Neural-network predictions (not simulated directly).

At the ML-r²SCAN level, HfAs5 (P6/mmm) (remark: without LO-TO splitting) shows a highest phonon wavenumber at q = 0 (without LO–TO splitting) of 247 1/cm.
According to ML-r²SCAN, La2Zn3P4 (Pmc21) (remark: without LO-TO splitting) has a highest phonon wavenumber at q = 0 (without LO–TO splitting) of 343 1/cm.
According to ML-r2SCAN+U, CuGeFe4O8 (P2/c) (remark: without LO-TO splitting) has a highest phonon wavenumber at q = 0 (without LO–TO splitting) of 693 1/cm.
According to ML-PBEsol+U, KNaCr2O4 (C2/m) (remark: without LO-TO splitting) has a highest phonon wavenumber at q = 0 (without LO–TO splitting) of 583 1/cm.
According to ML-r²SCAN, DyPt3N (P4mm) (remark: without LO-TO splitting) has a highest phonon wavenumber at q = 0 (without LO–TO splitting) of 638 1/cm.
At the ML-r2SCAN+rVV10 level, nickel hydroxide (P-3m1) (remark: without LO-TO splitting) shows a highest phonon wavenumber at q = 0 (without LO–TO splitting) of 3754 1/cm.
According to ML-r²SCAN, AgGaCr4Te8 (F-43m) (remark: without LO-TO splitting) has a highest phonon wavenumber at q = 0 (without LO–TO splitting) of 251 1/cm.
At the ML-r²SCAN level, BaCaPtO3 (C2/m) (remark: without LO-TO splitting) shows a highest phonon wavenumber at q = 0 (without LO–TO splitting) of 647 1/cm.
At the ML-r²SCAN level, pyrochlore sodium antimonate (remark: without LO-TO splitting) shows a highest phonon wavenumber at q = 0 (without LO–TO splitting) of 822 1/cm.
At the ML-r2SCAN+U level, Nb2VNi3Sn3O13 (Cmcm) (remark: without LO-TO splitting) shows a highest phonon wavenumber at q = 0 (without LO–TO splitting) of 833 1/cm.
According to ML-r²SCAN, BiSnSbO6 (P-31c) (remark: without LO-TO splitting) has a highest phonon wavenumber at q = 0 (without LO–TO splitting) of 670 1/cm.
According to ML-r²SCAN, KMgInO3 (P-1) (remark: without LO-TO splitting) has a highest phonon wavenumber at q = 0 (without LO–TO splitting) of 646 1/cm.